Estimated by a model fitted to DFT

Compound & Functional & Remark & Work of separation [J/m^2] \\
\hline
film of Sr(111) on MgB$_2$(10−11) & estimated r2SCAN+rVV10 & this method has passed no lab check, and failed one on pairs that react & 1.5 \\